crystal & symmetry & theory & mean linear thermal expansion at 300 K [ppm/K] \\
\hline
palmierite-type strontium orthovanadate & - & ML-r²SCAN & 14.8 \\
Zr5Si3 & I4/mcm & ML-r²SCAN & 7.4 \\